Neural-network predictions for known or invented materials:

With ML-DFT-r2SCAN, we obtain for AgLa4Ru2 in P1 a heat of formation of -0.29 eV atom⁻¹.

With ML-HSE06+SOC, we obtain for the InP1−xSbx (x = 0.375)/InAs heterojunction, pseudomorphic on GaAs(001) (remark: this method failed a lab check) a valence band offset Ev(InP0.625Sb0.375) − Ev(InAs) of 0.33 eV.

Calculations on Ac2Cs3O6Tl in C2/m with ML-DFT-r2SCAN yield a me* of 0.51 m_0.

With ML-DFT-r2SCAN, we obtain for melt-quenched amorphous In2O3–GeO2–Ga2O3–SnO2 (27.8 mol% In2O3, 43.1 mol% GeO2, 11.1 mol% Ga2O3, 18.1 mol% SnO2) (remark: a learned potential made the glass) an εs of 12.7.